compound, symmetry, system, theory, remark, ionization potential [eV]
monoclinic Fe1 N2 Sr2(10-1) surface, "C2/m, No. 12", from the bulk band edges, ML-r²SCAN, -, 2.50
FeCoF6, R-3, "(10-14) surface, from the bulk band edges", ML-r2SCAN+U, -, 10.53
triclinic Cd7 H1 N1 Te8 Zn1(-111) surface, "P1, No. 1", from the bulk band edges, ML-r²SCAN, -, 5.40
tetragonal ordered Cd0.5Zn0.5GeN2(103) surface, "I-4, No. 82", from the bulk band edges, ML-r²SCAN, -, 6.03
monoclinic Cr1 Fe2 O6 Rh1(010) surface, "Cc, No. 9", from the bulk band edges, ML-r2SCAN+U, -, 5.58
Rb5GaSn8, R-3m, "(0001) surface, from the bulk band edges", ML-HSE, -, 2.77
orthorhombic Dy2 Hf1 S5(100) surface, "Pnma, No. 62", from the bulk band edges, ML-HSE, 4f levels left out, 5.81
trigonal Ac1 Ag5 Ba2 S6(0001) surface, "P-31c, No. 163", from the bulk band edges, ML-HSE, -, 5.69
triclinic As9 Ga2 Mg3 Sr2(001) surface, "P1, No. 1", from the bulk band edges, ML-r²SCAN, -, 4.24
rhombohedral tellurium disulfide(0001) surface, "R-3m, No. 166", from the bulk band edges, ML-r2SCAN+rVV10, -, 6.08
orthorhombic Ni2 O5 Rh2(100) surface, "Pna2_1, No. 33", from the bulk band edges, ML-r²SCAN, -, 5.02
orthorhombic ordered InSb0.25As0.75(120) surface, "Pmn2_1, No. 31", from the bulk band edges, ML-r2SCAN+rVV10, -, 4.90